formula, space group, system, functional, remark, result
N4OSc4Zn, "Cmm2, #35", -, ML-PBEsol, -, shear modulus 119 GPa
Be2Pt8Se5S5, Cm, S on Pt's site, ML-HSE06, further charges may be stable, transition level above valence band (+1/0) 0.55 eV
Ru(0001) coating on CaF2(111), -, -, ML-r2SCAN+rVV10 with HSE06 band edges, -, electron barrier 3.82 eV
amorphous WAsSeS (atomic ratio W:As:Se:S = 19:23:37:21), -, -, ML-r2SCAN+rVV10, a learned potential made the glass, density 5.26 g/cm³